YRh/diamond(110) Schottky contact / ML-r²SCAN / interface energy 3.62 J/m²
La3Sc2 in R-3m / ML-r²SCAN / predicted band gap 0.00 eV
rhombohedral MoB2(10-11) deposited on defect chalcopyrite ZnAl2Se4(001) / ML-r²SCAN+rVV10 with HSE06 band edges (remark: this method failed a lab check) / electron barrier 1.51 eV
MnSnN2 in Pna21, Mn_Sn–Sn_Mn double antisite, charge: 0 / ML-r²SCAN / energy to exchange two nearby atoms 1.21 eV
NiPt3Cu2 in P4/mmm / ML-r²SCAN / formation energy -0.14 eV per atom
monolayer Bi2Se3 on Pb(110) / ML-r²SCAN+rVV10 / unrelaxed work of separation 0.47 J/m²
TaC/GaN(0001) Schottky contact / ML-r²SCAN / interface energy -0.16 J/m²
ZnSe/GaAs0.9375Sb0.0625 on InP(001) / ML-HSE06 with spin–orbit coupling (remark: this method failed a lab check) / electron barrier from the first layer into the second -0.38 eV
amorphous Sn22.2Ge6.2Nb4.2O67.4 / ML-r²SCAN+rVV10 (remark: a learned potential made the glass) / formation energy -1.86 eV/atom
Im-3m Nb(110) on Ia-3 La2O3(110) / ML-r²SCAN+rVV10 with HSE06 band edges (remark: this method failed a lab check) / electron barrier 0.92 eV
Ti4NbRu5 in P-31m / ML-r²SCAN, quasi-harmonic to first order / mean linear thermal expansion at 300 K by r2SCAN 6.6 10⁻⁶/K
Bi3Ce3W2Se13 in P312, (0001) surface / ML-r²SCAN+rVV10 / ionization potential 5.29 eV
Bi(0001) on top of MgAl2O4(001) / ML-r²SCAN+rVV10 with HSE06 band edges / electron barrier 3.47 eV
TaSn2 on 6H-SiC(0001) / ML-r²SCAN with HSE06 band edges (remark: this method failed a lab check) / electron barrier 0.68 eV
Cs3Ba3Cu5I5Br9 in Cm / ML-r²SCAN+rVV10 / shear modulus 8.5 GPa
a-P2O3/single-layer WS2 / ML-r²SCAN with hybrid band edges (remark: a learned potential made the glass; this method failed a lab check) / electron barrier 2.62 eV
LaOSi2Ga2 in P-6m2 / ML-r²SCAN / shear modulus 41.4 GPa
SrTi(AlO3)2 in R-3 / ML-DD-RSH-CAM with spin-orbit coupling / predicted band gap 7.29 eV
Sr0.5Ca0.5HfO3/Sr0.5Pb0.5SnO3 on PbHfO3(001) / an ML model of a dielectric-dependent hybrid with spin–orbit coupling (remark: this method failed a lab check) / electron barrier from the first layer into the second -2.41 eV
Ac3AlTe6 in Cmc21, V_{Al} migration, ion charge: 1, path: the easiest / ML-r²SCAN on a learned potential's paths / migration barrier 1.14 eV
Cs2TiCd9Te6Cl12 in Cm / ML-r²SCAN / electronic permittivity by r2SCAN 4.26
Dy6NbBH12S7 in I222, V_{B} defect / ML-r²SCAN+rVV10 with HSE06 band edges (remark: further charges may be stable; 4f levels left out) / transition level above valence band (0/-1) 0.92 eV
CuMgVO4 in Cmcm, Mo on V's site, in the growth that favours it most / ML-r²SCAN with HSE06 band edges (remark: further charges may be stable) / formation energy with Fermi level in mid gap 0.94 eV
Al4MoWO10 in Pm / ML-r²SCAN+rVV10 / formation energy -2.83 eV per atom